Approximate values from a learned model for known or invented materials.

ML-r²SCAN with HSE06 band edges predicts that CdZnTe2(001) covered by V3Rh (remark: this method failed a lab check) has an n-type Schottky barrier height of 0.90 eV. ML-HSE06 on a learned potential's paths predicts that Ba vacancy (V_Ba) diffusion in trigonal Ba5Ta4O15 [P-3c1] (ion charge: 2, path: the easiest) has an Em of 0.85 eV. ML-r²SCAN and HSE06 gives cubic CuPt(CN)6 [Fm-3m] an ε_inf of 2.51. ML-r2SCAN predicts that monoclinic V2CoGe [P2_1/m] has a ΔEf of -0.24 eV/atom. ML-r²SCAN+rVV10 gives amorphous Ti41Nb35Ba24 oxide (remark: a learned potential made the glass) a modulus of elasticity in tension of 73 GPa. ML-r2SCAN gives hexagonal Ti2Sb2IrRuRh2 [P-6m2] a shear modulus of 59 GPa. ML-r²SCAN+rVV10 with HSE06 band edges predicts that the orthorhombic BaB2Se6(001)/cubic SnTe(100) heterointerface has a valence-band offset (BaB2Se6 minus SnTe) of -1.87 eV. ML-r²SCAN+rVV10 gives cubic Ca6MnSb3At2Au3 [Fm-3m] a hole effective mass mh* of 0.34 m_e. ML-RPBE predicts that the (110) surface of Tl5Ag4Te7As9P12 [P4/nmm] has a specific surface energy of 0.14 J/m^2. ML-r²SCAN+rVV10 with HSE06 band edges gives the orthorhombic PdSi(111)/rhombohedral ScAlCO(10-11) interface (remark: this method failed a lab check) an n-type Schottky barrier height of 0.68 eV. ML-r2SCAN predicts that amorphous Fe64Ta14Zr22 (remark: a learned potential made the glass; the modulus is about 15% above a fully relaxed glass's) has a modulus of elasticity in tension of 115 GPa. ML-r2SCAN gives monoclinic La5PTe5 [C2/m] an intrinsic resistivity at 300 K of 47 μΩ-cm.